Output of a DFT surrogate for possibly hypothetical materials:

[ML-DFT-PBEsol] Sr2NiCoC2 (P42/mnm), (1 0 1) face: E_vac − EF = 2.6 eV
[ML-DFT (r2SCAN)] La9Mg5Ni4 (P4/mmm): estimated bandgap energy = 0.0 eV
[ML-DFT (r2SCAN)] BaGeB2S6 (P1): E_form = -0.9 eV per atom
[ML-DFT (r2SCAN)] ScZn12 contact on Si(110), with segregated O: interface energy = -0.2 J/m2